ML-DFT-r2SCAN gives copper containing dissolved gold at 500 kelvin a grain boundary segregation free energy of -0.33 eV.
ML-DFT-r2SCAN gives a film of divanadium carbide on InAlP2(001) an interface energy of 1.00 J/m^2.
ML-DFT-r2SCAN gives Ga2BiP in P21, #4 (temperature: 300) an average LTC at 300 K excluding isotope scattering, from r2SCAN Boltzmann transport calculations of 8.3 W/mK.
ML-HSE06 on a learned potential's paths gives O vacancy diffusion in Mg2SnTa2O8 in P2, #3 (ion charge: 1, path: the easiest) a migration barrier Em of 1.01 eV.
ML-r2SCAN+rVV10 gives the 1L molybdenum diselenide/rhodium(111) interface an unrelaxed separation energy per unit area of 1.45 J/m^2.
an ML model of a dielectric-dependent hybrid + SOC predicts that β-Al0.75Ga1.25O3/β-In0.25Ga1.75O3 on β-Al1.25Ga0.75O3(001) (remark: this method failed a lab check) has a conduction-band offset (second layer minus the first layer) of -0.96 eV.
ML-r2SCAN+rVV10 gives the 1L molybdenum disulfide/platinum(100) interface an unrelaxed separation energy per unit area of 1.68 J/m^2.
ML-r2SCAN+rVV10 gives Y6Al3Ta in Cmc21, #36 a formation enthalpy of -0.20 eV/atom.